Predictions of a model fitted to DFT for known or invented materials

Task: estimate the ML-r2SCAN+rVV10 with HSE06 band edges result for a triclinic calcium pyrovanadate (101)/rhombohedral zinc metagermanate (0001) junction.
Answer: CBM of Ca2V2O7 relative to ZnGeO3 -0.3 eV

Q: What does ML-r2SCAN+rVV10 and r2SCAN give for monoclinic V5TlS10 [No. 8]?
A: The maximum g33 over all directions is 41 mV m/N.

Task: estimate the ML-DFT-r2SCAN result for trigonal Rb3Nb3O12B2 [No. 157].
Answer: E_CB2 − E_CB1 0.4 eV

Task: estimate the ML-DFT-r2SCAN result for orthorhombic Pd2Lu [No. 74].
Answer: elastic constant C12 104 GPa